Within ML-r²SCAN+rVV10 and r²SCAN, orthorhombic Ca2SrSb2 in #36 is found to have a maximum longitudinal piezoelectric voltage coefficient of 173 mV m/N.
Ba3Au2TiO9 in P63mc was studied in ML-r²SCAN+U and HSE06, where its maximum longitudinal piezoelectric voltage coefficient equals 31 mV m/N.
Bi4Se5S in Cm was studied in ML-r²SCAN+rVV10 and r²SCAN, where its maximum longitudinal piezoelectric voltage coefficient equals 55 mV m/N.
Within ML-DFT (r2SCAN), ZnAlON in Pmc21 is found to have a maximum longitudinal piezoelectric voltage coefficient of 59 mV m/N.
triclinic MgGa2Te2Se2 in #1 was studied in ML-r²SCAN+rVV10 and r²SCAN, where its maximum longitudinal piezoelectric voltage coefficient equals 37 mV m/N.
Within ML-r²SCAN+U and HSE06, trigonal Mg2CrF6 in #143 is found to have a maximum longitudinal piezoelectric voltage coefficient of 55 mV m/N.
Sr4SbAsSe in I4mm was studied in ML-r²SCAN+rVV10 and r²SCAN, where its maximum longitudinal piezoelectric voltage coefficient equals 33 mV m/N.
Bi2CdOsO6 in R3 was studied in ML-DFT (r2SCAN), where its maximum longitudinal piezoelectric voltage coefficient equals 139 mV m/N.